Estimates for ideal, clean interfaces

Formula; Theory; Remark; Ideal work of separation [J/m^2]
film of hexagonal MoN(11-20) on hexagonal Zr(0001); surrogate r2SCAN+rVV10; -; 4.7
film of orthorhombic HfSi(210) on HfO2(001) [Pbca]; surrogate r2SCAN+rVV10; this method failed a lab check: work of separation; 2.1
film of fcc Co(100) on antiperovskite Ti3InN(111); surrogate r2SCAN+rVV10; -; 4.7
film of tetragonal SrAu2O4(110) on trigonal BaMg2Bi2(0001); surrogate r2SCAN+rVV10; -; 2.9
film of monoclinic Te2O5(10-1) on rhombohedral KNdTe2(0001); surrogate r2SCAN+rVV10; -; 0.9
film of tetragonal V3B2(110) on bcc Nb(110); surrogate r2SCAN+rVV10; -; 5.8
film of cubic TmAu(111) on ilmenite-type CaSnO3(0001); surrogate r2SCAN+rVV10; this method failed a lab check: work of separation; 1.7
film of α-V2C(010) on trigonal Ti6O(0001); surrogate r2SCAN+rVV10; -; 5.1
film of monoclinic Nb6C5(11-1) on delafossite PtCoO2(0001); surrogate r2SCAN+rVV10; -; 5.3
film of cubic Rb2O(111) on cubic Rb2PbCl6(111); surrogate r2SCAN+rVV10; -; 0.9
Cu3Au(111)–TaB(101) interface; surrogate r2SCAN+rVV10; this method has passed no lab check, and failed one on pairs that react; 3.5
film of hexagonal K3Sb(0001) on trigonal MgO2H2(0001); surrogate r2SCAN+rVV10; -; 0.4
film of half-Heusler HoNiSb(110) on pyrite-type RuTe2(110); surrogate r2SCAN+rVV10; -; 1.9
Ca(111)–CoSi2(110) interface; surrogate r2SCAN+rVV10; this method has passed no lab check, and failed one on pairs that react; 2.5
Zn(0001)–MoO2(010) interface; surrogate r2SCAN+rVV10; this method has passed no lab check, and failed one on pairs that react; 0.7
film of antifluorite Rh2P(111) on tetragonal Ta2Si(211); surrogate r2SCAN+rVV10; -; 3.6
film of hexagonal Pt2B(10-10) on B2 YAg(111); surrogate r2SCAN+rVV10; -; 3.4
film of tetragonal Zr2Ni(211) on tetragonal MnGa(001); surrogate r2SCAN+rVV10; -; 3.8
film of tetragonal FePt(001) on AuCu3-type TmIn3(110); surrogate r2SCAN+rVV10; -; 3
film of hexagonal Ti(0001) on hexagonal GaN(0001)B; surrogate r2SCAN+rVV10; this method failed a lab check: work of separation; 4.1
R32 Ni3S2(10-11) on Cmcm Fe3Al2Si4(010); surrogate r2SCAN+rVV10; -; 1.9
Cr(110)–Ti5Si3(10−10) interface; surrogate r2SCAN+rVV10; this method has passed no lab check, and failed one on pairs that react; 4.5
Pm-3m LaMg(110) on Pm-3m AuZn(110); surrogate r2SCAN+rVV10; -; 2.5
film of cubic GaAs(100) on tetragonal BiOCl(001); surrogate r2SCAN+rVV10; -; 0.5